{"formula": "Hg2CdO3", "sg": "Pmmn", "xc": "ML-r²SCAN", "K0 [GPa]": 69}
{"formula": "amorphous SiO₂/HfO₂ gate stack with 75% Li–25% Po oxide dipole layer", "xc": "ML-r²SCAN", "remark": "a learned potential made the glass; this method failed a lab check; the HfO2 is largely crystalline", "ΔVT [V]": -1.076}
{"formula": "Fr₅Ca", "sg": "No. 65", "case": "Fr and Ca on each other's sites, charge: 0", "xc": "ML-r²SCAN", "close anti-site pair energy [eV]": -0.09}
{"formula": "InₓAl₁₋ₓP (x = 0.5625)/Al₀.₃₁₂₅Ga₀.₆₈₇₅As₀.₇₅Sb₀.₂₅ interface grown on AlAs₀.₃₇₅P₀.₆₂₅(001)", "xc": "ML-HSE06 with spin–orbit coupling", "remark": "this method failed a lab check", "VBO (In₀.₅₆₂₅Al₀.₄₃₇₅P − Al₀.₃₁₂₅Ga₀.₆₈₇₅As₀.₇₅Sb₀.₂₅) [eV]": -0.99}
{"formula": "amorphous Si₀.₄₄Al₀.₃₆La₀.₂O₁.₄₇₄N₀.₁₆₄", "xc": "an ML model of a learned potential", "ρ [g/cm3]": 3.50}
{"formula": "BaFeO₂I", "sg": "No. 63", "xc": "ML-r²SCAN", "K0 [GPa]": 38.2}
{"formula": "LaOCl (001) [P4/nmm]/NbFeSb (100) [F4̄3m] heterojunction", "xc": "ML-r2SCAN+rVV10 with HSE06 band edges", "VBO (LaOCl − NbFeSb) [eV]": -3.61}
{"formula": "Ti₅Si₄ (101) [P4₁2₁2] deposited on IrP₃ (100) [Im3̄]", "xc": "ML-r2SCAN+rVV10 with HSE06 band edges", "remark": "this method failed a lab check", "electron Schottky barrier [eV]": 1.03}
{"formula": "C₁₃H₁₁N₃O", "sg": "No. 2", "xc": "ML-r2SCAN+rVV10", "me* [m_e]": 5.9}
{"formula": "ordered Ti₅CoTe₂.₅Se₈.₅", "sg": "No. 187", "xc": "ML-r²SCAN", "formation enthalpy [eV per atom]": -1.03}
{"formula": "CaIn₂Cl₄", "sg": "No. 55", "xc": "ML-r2SCAN+rVV10", "K0 [GPa]": 19.0}
{"formula": "PbNb2(P2O7)3", "sg": "P21/c", "xc": "ML-r²SCAN", "me* [m_e]": 7.1}
{"formula": "HfSc₂Zn₃N", "sg": "No. 227", "case": "(110) facet", "xc": "ML-r²SCAN", "vacuum work function [eV]": 3.54}
{"formula": "spinel CoV₂O₄", "case": "(110) facet", "xc": "ML-r²SCAN", "surface formation energy [J m⁻²]": 1.68}
{"formula": "C17H16O", "sg": "P21", "case": "neutral C vacancy, C-rich", "xc": "ML-r²SCAN", "formation enthalpy [eV]": 0.20}
{"formula": "CNAS (Ca₃Al₃NbSi₂O₁₄)", "case": "manganese at the aluminum position (MnAl)", "xc": "ML-HSE06", "remark": "further charges may be stable", "(0/1−) acceptor level above the valence band [eV]": 3.37}
{"formula": "InₓAl₁₋ₓAs (x = 0.8125)/In₀.₈₁₂₅Al₀.₁₈₇₅As₀.₈₇₅Sb₀.₁₂₅ interface grown on ZnTe(001)", "xc": "ML-HSE06 with spin–orbit coupling", "remark": "this method failed a lab check", "CBO (In₀.₈₁₂₅Al₀.₁₈₇₅As₀.₈₇₅Sb₀.₁₂₅ − In₀.₈₁₂₅Al₀.₁₈₇₅As) [eV]": 0.00}
{"formula": "CoNiGa₂", "sg": "No. 63", "case": "(110) facet", "xc": "ML-r²SCAN", "Ead of S using r²SCAN [eV]": -1.43}
{"formula": "TlMgCl3", "sg": "Pnma", "xc": "ML-r2SCAN+rVV10", "predicted energy gap [eV]": 4.01}
{"formula": "Na₂Y₈Fe₂Ge₃", "sg": "No. 71", "xc": "ML-r²SCAN", "plasma energy [eV]": 1.39}
{"formula": "Ga₉Sb₇Se₉", "sg": "No. 146", "xc": "ML-r2SCAN and PBEsol+U", "static dielectric constant": 12.4}
{"formula": "CdTe (110) [F4̄3m]/TaRuSb (110) [F4̄3m] heterojunction", "xc": "ML-r2SCAN+rVV10 with HSE06 band edges", "VBO (CdTe − TaRuSb) [eV]": -0.95}
{"formula": "SeF₂", "sg": "No. 41", "case": "(100) facet", "xc": "ML-r2SCAN+rVV10", "surface formation energy [J m⁻²]": 0.14}
{"formula": "ZnBInSiAs₄", "sg": "No. 113", "case": "(100) facet", "xc": "ML-r²SCAN", "ionization potential (IP) [eV]": 5.06}
{"formula": "Li₂Be₂GeS₆", "sg": "No. 121", "case": "(100) facet", "xc": "ML-r2SCAN+rVV10", "surface formation energy [J m⁻²]": 0.45}
{"formula": "amorphous SiO₂/HfO₂ gate stack with 75% Na–25% Lu oxide dipole layer", "xc": "ML-r²SCAN", "remark": "a learned potential made the glass; this method failed a lab check; the HfO2 is largely crystalline", "ΔVT [V]": -1.337}
{"formula": "Pd₃₁NaS₁₆", "sg": "No. 38", "case": "(010) facet", "xc": "ML-r²SCAN", "surface formation energy [J m⁻²]": 0.97}
{"formula": "KPt₂Se₃", "sg": "No. 166", "xc": "ML-r2SCAN+rVV10", "formation enthalpy [eV per atom]": -0.73}
{"formula": "PbF4", "sg": "P21/c", "xc": "ML-HSE06", "predicted energy gap [eV]": 3.83}
{"formula": "HgGa2Po2", "sg": "P-3m1", "xc": "ML-r2SCAN+rVV10", "formation enthalpy [eV per atom]": -0.08}
{"formula": "Ti₃CAs", "sg": "No. 13", "xc": "ML-r²SCAN", "shear modulus G [GPa]": 98}
{"formula": "GaP/In0.3125Al0.6875P on GaAs(001)", "xc": "ML-HSE06 with spin–orbit coupling", "remark": "this method failed a lab check", "CBO (In₀.₃₁₂₅Al₀.₆₈₇₅P − GaP) [eV]": -0.04}